Estimated by a model fitted to DFT

crystal; functional; remark; interface separation energy [J m-2]
AuSn4(001)/PtIn2(111) junction; surrogate r2SCAN+rVV10; -; 1.2
α-W(110)/ZnSnO3(11-20) junction; surrogate r2SCAN+rVV10; this method failed a lab check: work of separation; 3.4
CoAsS(010)/Bi2GeO5(100) junction; surrogate r2SCAN+rVV10; -; 1.5
Ir(100)/BaZnF4(010) junction; surrogate r2SCAN+rVV10; this method failed a lab check: work of separation; 0.5
P63/mmc AgAlO2(10-10) on P42/mnm MgH2(110); surrogate r2SCAN+rVV10; -; 1.4
Dy(0001)/PbSe(100) junction; surrogate r2SCAN+rVV10; this method failed a lab check: work of separation; 1.9
CuAl(11-2)/FeSn(20-21) junction; surrogate r2SCAN+rVV10; -; 2.3
TbAs(100)/NbAs(103) junction; surrogate r2SCAN+rVV10; -; 1.1